Compound & Symmetry & Case & Method & Remark & Result \\
\hline
PtBi2 on Cd2SeTe(110) & - & - & ML-r²SCAN & - & interfacial energy per unit area (γ$_{int}$) 0.60 J/m2 \\
Sc$_{5}$Al$_{2}$P$_{2}$(010) surface & Pnma & - & ML-RPBE & - & C adsorption energy (RPBE) 1.63 eV \\
a-Al$_{41}$Ga$_{10}$Ge$_{31}$Se$_{18}$ (at.%) & - & - & ML-r2SCAN+rVV10 & a learned potential made the glass & Young's modulus (Y) 81 GPa \\
Sc$_{3}$InN (100)/NdSF (001) interface & - & - & ML-r2SCAN+rVV10 & this method failed a lab check & ideal work of separation 1.60 J/m2 \\
Cs2Na2MoO4 & C2/m & (11-1) surface & ML-r²SCAN & - & specific surface energy 0.27 J/m2 \\
Cu (001) in contact with Ti$_{2}$N (111) & - & - & ML-r2SCAN+rVV10 & this method failed a lab check & ideal work of separation 2.86 J/m2 \\
Y5Ge3 on 3C-SiC(001) & - & - & ML-r²SCAN & - & interfacial energy per unit area (γ$_{int}$) 1.62 J/m2 \\
ZnInAsSe3 & Pmn21 & - & ML-r2SCAN+rVV10 & - & average electron effective mass 0.43 mₑ \\
MgSe/In$_{0.625}$Al$_{0.1875}$Ga$_{0.1875}$As$_{0.5}$Sb$_{0.5}$ interface on a (001) Cd$_{0.5625}$Mg$_{0.4375}$S substrate & - & - & ML-HSE06 with spin–orbit coupling & this method failed a lab check & valence-band offset (first layer minus the second layer) -2.36 eV \\
Cd (0001) in contact with rutile-structured SiO$_{2}$ (110) & - & - & ML-r2SCAN+rVV10 & this method failed a lab check & ideal work of separation 0.52 J/m2 \\
Pr$_{2}$PtAg & P4/mmm & - & ML-r²SCAN & - & B$_{0}$ 76 GPa \\
amorphous In77Ga12W8Al3 oxide & - & - & ML-r²SCAN & a learned potential made the glass & static dielectric constant 16.3 \\
β-Ga$_{1.5}$Al$_{0.5}$O$_{3}$/β-In$_{0.5}$Al$_{1.5}$O$_{3}$ interface on a ($\bar{2}$01) β-Al$_{0.75}$Ga$_{1.25}$O$_{3}$ substrate & - & - & an ML model of a dielectric-dependent hybrid with spin–orbit coupling & this method failed a lab check & valence-band offset (first layer minus the second layer) -0.05 eV \\
2L-Nb$_{2}$Te & - & - & ML-r2SCAN+rVV10 & this method failed a lab check & W$_{sep}$ 0.520 J/m2 \\
AuSc on amorphous HfSiO4 & - & - & ML-r²SCAN & a learned potential made the glass; this method failed a lab check & effective work function (EWF) 3.80 eV \\
Li$_{2}$CaF$_{4}$ & I422 & - & ML-r2SCAN+rVV10 & - & estimated energy gap 7.71 eV \\
Lu$_{2}$GaSbO$_{7}$ & Imma & - & ML-r²SCAN & without LO-TO splitting & maximum zone-center phonon frequency (no LO-TO splitting) 800 cm^-1 \\
Al (111) in contact with TiAl-terminated Ti$_{3}$AlC (001) & - & - & ML-r2SCAN+rVV10 & this method failed a lab check & ideal work of separation 2.47 J/m2 \\
Rh3Pt7 & C2/m & - & ML-r²SCAN & - & plasma energy 6.40 eV \\
SiSnS$_{3}$ & Pnma & - & ML-r2SCAN+rVV10 & - & estimated energy gap 1.79 eV \\
Cr$_{4}$H$_{5}$CdN$_{2}$S$_{4}$V & P2$_{1}$/c & - & ML-r2SCAN+rVV10 & - & average electron effective mass 4.1 mₑ \\
CaHfV$_{2}$O$_{8}$ & I$\bar{4}$m2 & - & ML-r2SCAN+U & - & estimated energy gap 3.00 eV \\
La$_{0.5}$Y$_{0.5}$Sc$_{0.75}$Lu$_{0.25}$O$_{3}$/Y$_{0.5}$Bi$_{0.5}$Al$_{0.25}$Sc$_{0.75}$O$_{3}$ interface on a (001) SrTiO$_{3}$ substrate & - & - & an ML model of a dielectric-dependent hybrid with spin–orbit coupling & this method failed a lab check & valence-band offset (first layer minus the second layer) -0.79 eV \\
a-Ba$_{0.61}$Si$_{0.29}$Zr$_{0.1}$O$_{1.249}$N$_{0.094}$ & - & - & ML-r2SCAN with HSE06's shift & a learned potential made the glass; this method failed a lab check & estimated E$_{Tauc}$ 4.36 eV \\